1. Zn$_2$SnSiAs$_4$ in I-4, No. 82, gallium atom occupying a zinc lattice site: ML-r2SCAN with HSE06 band edges (remark: further charges may be stable) (-1/0) charge transition level above the VBM 1.49 eV
2. SrSnAs$_2$ (strontium tin arsenide) in I-42d, No. 122, arsenic vacancy defect: ML-r2SCAN with HSE06 band edges (remark: further charges may be stable) (-1/0) charge transition level above the VBM 0.40 eV